Machine-learning estimates, not calculations

* ZrO2 in P21/c, Zn_int with charge +2, monoclinic: ML-predicted r2SCAN kinetic barrier to long-range diffusion 2.15 eV
* TiO2, -3 state of Ta on Ti moving with a neighbouring V_Ti, anatase: ML-predicted r2SCAN activation energy for migration 2.77 eV
* SiC, W atom at an interstitial site carrying total charge +1, 4H: ML-r2SCAN long-range migration barrier 2.43 eV